| Formula | Space group | Case | Theory | Remark | Result |
|---|---|---|---|---|---|
| SrBi(CO3)2 | C2/c, #15 | neutral Vac_{Bi}, bismuth-rich environment | ML-r²SCAN+U | - | E_f 0.4 eV |
| Ag2BeGeTe2Se2 | C2, #5 | Sb_{Ge} | ML-HSE | further charges may be stable | transition level ε(+/0) measured from the VBM 0.6 eV |
| RbK2In3Br12 | P21, #4 | - | ML-r²SCAN | - | mh* 9 mₑ |
| double-layer V3SCl7 | - | - | ML-r²SCAN+rVV10 | this method failed a lab check | W_sep 0.22 J m-2 |
| BaSr6Mg6 | Immm, #71 | - | ML-r²SCAN | - | ħω_p 2.8 eV |
| β-Al0.5In0.25Ga1.25O3/β-Al1.5In0.5O3 interface on a (−201) β-Ga2O3 substrate | - | - | an ML model of a dielectric-dependent hybrid + SOC | this method failed a lab check | hole barrier from the first layer into the second layer 0.2 eV |
| Sr2ZnO3 | Pnma | Al on Zn's site | ML-HSE | further charges may be stable | transition level ε(+/0) measured from the VBM 4.3 eV |
| Rb3AcTe3 | Imma, #74 | - | ML-r²SCAN+rVV10 | - | mh* 2.1 mₑ |
| Sr2BiFeSe5 | Pnma | - | ML-r²SCAN+rVV10 | - | mh* 3 mₑ |
| Ti2AlC(0001) (P63/mmc)/Ba2ZnN2(001) (I4/mmm) interface, lattice match 2 | - | - | ML-r²SCAN+rVV10 | this method failed a lab check | ideal work of separation 1.6 J m-2 |
| ZrSn2O6 | C2/c, #15 | Ta_{Sn}, under the most favorable growth conditions for the defect | ML-r²SCAN with HSE06 band edges | further charges may be stable | defect formation energy at mid-gap -1.1 eV |
| ScZn4Ge3PO14 | C2/c, #15 | - | ML-r²SCAN | - | mh* 5 mₑ |